All values below are estimates from a machine-learned model of what the named method would give, not calculations or measurements. Some random noise has been added.

Method: ML-estimated HSE06; property: defect-pair binding energy (all species neutral, positive for attraction); structure: a pair of adjacent defects in SiGe, ordered as zinc blende (the real alloy is random) comprising substitutional La on the Si site and a single Zn atom replacing Ge; value: 1.53 eV.
In the case of SiGe, ordered as zinc blende (the real alloy is random) with the Ag_Ge substitutional defect sitting right next to N at an interstitial site (remark: all defects neutral), the pair binding energy from ML-estimated HSE06 is 1.2 eV.
For the stepwise interstitial binding energy of a single B interstitial bound to the Sb2V cluster in silicon (remark: all defects neutral), ML-estimated HSE06 yields 5.9 eV.
Method: ML-estimated HSE06; property: defect-pair binding energy (all species neutral, positive for attraction); structure: Zn at a site normally held by Ge and interstitial H on neighbouring sites in germanium; value: 1.5 eV.
The short answer is that the ML-estimated HSE06 defect-pair binding energy (all species neutral, positive for attraction) for a defect pair in germanium with interstitial Mn next to the W_Ge substitutional defect is 2.26 eV.
The entry for a single P atom replacing Ge next to the Ba-on-Ge substitution in SiGe (F-43m) records the ML-estimated HSE06 defect binding energy (pair and separate parts all uncharged, positive means bound) as about 1.66 eV.
Modelling the Ni_Si substitutional defect directly beside a single Hf interstitial in SiGe, ordered as zinc blende (the real alloy is random) (remark: all defects neutral) with ML-estimated HSE06, one finds that the binding energy is 1.90 eV.
System: a vacant site bordered by three Mg in substitutional positions in Ge (Fd-3m) after capturing one Cu atom in an interstitial position; functional: ML-estimated HSE06; interstitial trapping energy (energy before capture minus energy after, neutral charge states throughout): 2.1 eV.
ML-estimated HSE06 predicts the binding energy (energy released when two neutral defects form a neutral pair) for a complex of the N_Si substitutional defect and Na on a host lattice site at nearest-neighbour separation in silicon to be 3.30 eV.
The table lists the ML-estimated HSE06 complex binding energy (sum of the two neutral formation energies minus that of the neutral pair) for a single C interstitial in the first coordination shell of substitutional Zn on the Ge site in Ge (Fd-3m) as 1.73 eV.
With ML-estimated HSE06, the defect-pair binding energy (all species neutral, positive for attraction) for the W_i defect and interstitial Ru side by side in SiGe, ordered as zinc blende (the real alloy is random) is 1.4 eV.
ML-estimated HSE06 predicts the neutral-pair binding energy (positive when the pair is more stable than its separate neutral parts) for a single W interstitial and Li at a site normally held by Ge in adjacent positions in the SiGe, ordered as zinc blende (the real alloy is random) lattice to be 2.5 eV.
If you need the defect-defect binding energy for a defect pair in Si (Fd-3m) with the Ta_Si substitutional defect next to the Pt interstitial (remark: all defects neutral), ML-estimated HSE06 gives about 3.1 eV.
The entry for a dopant-vacancy complex of composition BeAsV in Ge (Fd-3m) records the ML-estimated HSE06 cluster binding energy (isolated neutral vacancy and dopants minus the neutral cluster) as 2.2 eV.
As for one F atom in an interstitial position added to the SeV complex in silicon, the interstitial detachment energy (cost of moving the added interstitial far from the cluster, all species neutral) with ML-estimated HSE06 comes out at 3.1 eV.
Applied to silicon with one Ag atom in place of a host Si atom sitting right next to Cl at a site normally held by Si, ML-estimated HSE06 gives the neutral-state binding energy as about 2.6 eV.
Entry for Li at an interstitial site added to the As2V complex in silicon (remark: all defects neutral): ML-estimated HSE06 stepwise interstitial binding energy = about 1.9 eV.
Next is a single Sr atom replacing Si adjacent to the Zr-on-Si substitution in SiGe, ordered as zinc blende (the real alloy is random), where ML-estimated HSE06 puts the binding energy (cost of moving the two defects far apart, all species neutral) at 1.0 eV.
